amorphous 57ZnO–25HfO2–18SiO2 (mol%) | ML-r2SCAN+rVV10 (remark: a learned potential made the glass) | ρ: 6.11 g/cm3
RuRe3HfY (P6_3mc) | ML-r2SCAN | estimated band-gap energy: 0.00 eV
SnCoSc (P4/nmm), (001) face | an ML model of the study of adsorption in HSE06+D4 (starting from r2SCAN's structures) | oxygen adsorption energy E_ads at the HSE06-D4 level: -0.76 eV
Ag2CsF6 (Amm2) | ML-HSE06 | high-frequency dielectric constant: 4.01
tetragonal SrO2 (001) on a cubic CaO (100) substrate | ML-r2SCAN+rVV10 with HSE06 band edges | valence band discontinuity ΔEv (positive if higher in the film): -0.32 eV
SnCdNa2S4 (I-4) | ML-r2SCAN and r2SCAN+rVV10 | static relative permittivity: 7.1
Mg3La2Si3O12 (P-43m) | ML-r2SCAN | incompressibility: 138 GPa
Fm-3m TaC(100) on Fd-3m Ge(110), fit 2 | ML-r2SCAN+rVV10 (remark: this method failed a lab check) | work of separation: 1.36 J/m^2
In0.5625Al0.0625Ga0.375As/AlAsP (P fraction 0.6875) interface (substrate: GaAs(001)) | ML-HSE06 + SOC (remark: this method failed a lab check) | valence band discontinuity ΔEv (positive if higher in the first layer): 0.94 eV
Ta7Pt3 (Im-3m), Ta–Pt antisite pair, charge: 0 | ML-r2SCAN | energy required to interchange two atoms on nearby lattice sites: 0.69 eV
Si15H15FN2O3 (P-1) | ML-r2SCAN+rVV10 | effective mass of holes: 4.0 m_0
Ni2P on c-BN(001) | ML-r2SCAN | interfacial energy: 4.03 J/m^2
ThSi3O8 (P2/c) | ML-HSE06 (remark: without LO-TO splitting) | top zone-centre optical mode: 1171 cm⁻¹
amorphous Al56Ta34La10 oxynitride with 33% N | ML-r2SCAN (remark: a learned potential made the glass) | formation energy: -2.44 eV/atom
hexagonal Co (0001) deposited on trigonal MgBe2N2 (0001) | ML-r2SCAN+rVV10 with HSE06 band edges (remark: this method failed a lab check) | n-type Schottky barrier: 3.51 eV
Y0.7P0.3O1.8/ML MoSe2 interface | ML-r2SCAN with hybrid band edges (remark: a learned potential made the glass; this method failed a lab check) | electron injection barrier: 3.04 eV